# ML estimates for possibly hypothetical materials (not simulated directly)

ML-r2SCAN+rVV10 predicts that amorphous Al15.7Si15B3.7Ti2.2O63.4 (remark: a learned potential made the glass) has a formation energy of -3.0 eV per atom.

ML-r2SCAN+rVV10 gives K3RaSn2Br3Cl2F4 (space group Imm2, orthorhombic) (remark: without LO-TO splitting) a highest Γ-point phonon frequency of 354 cm⁻¹.

ML-DFT (r2SCAN) gives intermetallic MnGa21Cu2Os9 (space group P3, trigonal) a shear modulus μ of 78 GPa.

ML-hybrid DFT (HSE06) predicts that RaHf15Te7N16 (space group I4/mmm, tetragonal) has an estimated band gap of 1.0 eV.

ML-hybrid DFT (HSE06) gives Pb3AuSbS5 (space group Cm, monoclinic) an estimated band gap of 1.2 eV.

ML-DFT (r2SCAN) gives the (100) surface of HoPSe (space group Pnma) (remark: 4f levels left out) an ionization potential of 4.9 eV.

ML-r2SCAN, quasi-harmonic to first order gives MgAl (space group Pm-3m) an average linear CTE at 300 K (r2SCAN) of 22 ppm/°C.

ML-r2SCAN on a learned potential's paths predicts that nitrogen vacancy migration in Sc4Si2N (space group Immm, orthorhombic) (path: the easiest) has an E_mig of 2.8 eV.

ML-DFT (r2SCAN) predicts that the (01-12) surface of HfMo2C3 (space group P-3m1) has an electron work function of 3.8 eV.

ML-hybrid DFT (HSE06) predicts that the point defect Cr_In in indium antimonide (space group F-43m, cubic) (remark: further charges may be stable) has an acceptor level (−/0) above E_v of 0.2 eV.

ML-r2SCAN+rVV10 with HSE06 band edges predicts that ZnF2(101) (P42/mnm) grown on AlSb(111)B (F-43m), lattice match 2 has a VBO (ZnF2 − AlSb) of -4.8 eV.

ML-DFT (r2SCAN) gives tin niobium selenide (SnNbSe2) (space group P63/mmc, hexagonal) an average linear thermal expansion coefficient at 300 K of 13 ppm/°C.

ML-r2SCAN+rVV10 gives potassium calcium iodide (K6CaI8) (space group P2, monoclinic) (calculated at 300 K) a κ_L (isotopically pure) of 0.5 W m-1 K-1.

ML-hybrid DFT (HSE06) gives ruthenium copper cadmium hydride (RuCuCdH6) (space group C2, monoclinic) an estimated band gap of 1.5 eV.

ML-HSE06 on a learned potential's paths gives rubidium vacancy migration in Rb2Y2(TeO3)3F2 (space group Cm, monoclinic) (ion charge: 1, path: the easiest) an E_mig of 0.7 eV.

ML-r2SCAN+rVV10 with HSE06 band edges predicts that the CoAl(110)–YAlO3(001) interface has an n-type SBH of 3.4 eV.